Surrogate-model predictions

Within ML-r2SCAN+rVV10, C2/m TaAs2(10-1) on a Pm-3m SrMg(100) substrate is found to have a work of separation of 2.03 J/m².
R-3 Mo3Te4(10-11) on Pm-3m YZn(110) was studied in ML-r2SCAN+rVV10, where its work of separation equals 1.9 J/m².